Surrogate-model predictions

We ran estimated r²SCAN+rVV10 on cubic Pb(111) on cubic Cs(110) and found that its separation work is 0.56 J/m^2.